Estimated by a model fitted to DFT

When Cd(0001) on top of rutile-type RuO2(101) is calculated with ML-r2SCAN+rVV10 (remark: this method has passed no lab check, and failed one on pairs that react), the ideal work of separation (W_sep) is 1.14 J/m². We ran ML-r2SCAN+rVV10 on Ti(0001) on Nb2O5(111) (B-type pentoxide structure) (remark: this method failed a lab check: a work of adhesion's change between two substrates) and found that its ideal work of separation (W_sep) is 3.82 J/m². We ran ML-r2SCAN+rVV10 on SrGa2Te4(010) grown on Nd2O2S(0001) and found that its separation work is 0.51 J/m². When Cu(110) grown on CuAlTe2(103) is calculated with ML-r2SCAN+rVV10 (remark: this method failed a lab check: work of separation), the separation work is 1.73 J/m². We ran ML-r2SCAN+rVV10 on Ga(100) grown on BeSiN2(010) (remark: this method failed a lab check: work of separation) and found that its separation work is 1.35 J/m². We ran ML-r2SCAN+rVV10 on TiSi2(010) (Cmcm) grown on Er(10-10) and found that its separation work is 3.56 J/m². We ran ML-r2SCAN+rVV10 on NiSi3P4(100) grown on LaN(100) and found that its separation work is 1.6 J/m². When Mo2C(010) grown on TeO3(01-12) is calculated with ML-r2SCAN+rVV10 (remark: this method failed a lab check: work of separation), the separation work is 4.9 J/m². We ran ML-r2SCAN+rVV10 on Pnma GeS(001) on R-3m KBiS2(11-20) and found that its separation work is 0.33 J/m². When AlInP2(100) [zincblende (110)] grown on PbZrO3(001) is calculated with ML-r2SCAN+rVV10, the separation work is 1.24 J/m². We ran ML-r2SCAN+rVV10 on SrHg(100) grown on Mo2N(101) and found that its separation work is 2.64 J/m². When Pd3Sn(111) grown on YOF(0001) is calculated with ML-r2SCAN+rVV10 (remark: this method failed a lab check: work of separation), the separation work is 0.41 J/m². We ran ML-r2SCAN+rVV10 on YIr2(100) grown on YPd3(100) and found that its separation work is 3.44 J/m². When F-43m GaSb(111)B on Pnma ThSe2(001) is calculated with ML-r2SCAN+rVV10, the separation work is 0.97 J/m². When ZrRu(110) grown on ZrSiO4(110) is calculated with ML-r2SCAN+rVV10 (remark: this method failed a lab check: work of separation), the separation work is 1.63 J/m². When AgMg(110) on top of TaN-ended TaN(0001) (ε-TaN type) is calculated with ML-r2SCAN+rVV10 (remark: this method has passed no lab check, and failed one on pairs that react), the ideal work of separation (W_sep) is 2.32 J/m². We ran ML-r2SCAN+rVV10 on SrGa4(112) grown on HfPdSn(100) (remark: this method failed a lab check: work of separation) and found that its separation work is 2.22 J/m². When RuAl2(001) grown on SrGa2Te4(010) is calculated with ML-r2SCAN+rVV10, the separation work is 0.63 J/m². When TiH2(101) grown on BaNb4O6(001) is calculated with ML-r2SCAN+rVV10, the separation work is 1.27 J/m². When AlB2(10-12) grown on BaZrN2(001) is calculated with ML-r2SCAN+rVV10 (remark: this method failed a lab check: work of separation), the separation work is 1.4 J/m². We ran ML-r2SCAN+rVV10 on V(100) grown on Co3O4(100) (remark: this method failed a lab check: work of separation) and found that its separation work is 5.31 J/m². We ran ML-r2SCAN+rVV10 on TiC(100) grown on Gd2BiO2(001) and found that its separation work is 2.6 J/m². When FeRh(111) grown on CaMg2Sb2(0001) is calculated with ML-r2SCAN+rVV10 (remark: this method failed a lab check: work of separation), the separation work is 2.1 J/m². When PdCu3(111) grown on Al5C3N(0001) is calculated with ML-r2SCAN+rVV10 (remark: this method failed a lab check: work of separation), the separation work is 1.76 J/m². We ran ML-r2SCAN+rVV10 on Ag(110) grown on KH(110) (remark: this method failed a lab check: work of separation) and found that its separation work is 0.91 J/m². When FeB(110) grown on ScSb(100) is calculated with ML-r2SCAN+rVV10, the separation work is 1.96 J/m². We ran ML-r2SCAN+rVV10 on GaAs(111)A grown on TlInS2(0001) and found that its separation work is 0.32 J/m². We ran ML-r2SCAN+rVV10 on In(001) grown on Y2C(10-14) and found that its separation work is 1.81 J/m². We ran ML-r2SCAN+rVV10 on P42/nmc Nb4O5(201) on R3m InSe(0001) (remark: this method failed a lab check: work of separation) and found that its separation work is 0.72 J/m². We ran ML-r2SCAN+rVV10 on Pm-3m TiTc(100) on F-43m ZnS(110) (remark: this method failed a lab check: work of separation) and found that its separation work is 2.3 J/m². When Ta(110) grown on Si2N2O(110) is calculated with ML-r2SCAN+rVV10 (remark: this method failed a lab check: work of separation), the separation work is 2.68 J/m². We ran ML-r2SCAN+rVV10 on Mo3Si(100) grown on In2S3(001) (remark: this method failed a lab check: work of separation) and found that its separation work is 2.19 J/m².